# Machine-learning estimates for possibly hypothetical materials (not calculations)

With ML-r²SCAN, we obtain for the neutral point defect V(N) in Nb3Fe3N (No. 227) (N-rich) a defect formation energy of 3.50 eV.
Calculations on CaSr5Ta2O2N6 (Imm2) with ML-r²SCAN yield an electronic permittivity of 5.30.